Approximate values from a learned model for materials that may not exist.

Calculations on Na2Y2Ti3V2W2O21 in I4/mmm with ML-HSE06 yield a birefringence Δn of 0.070.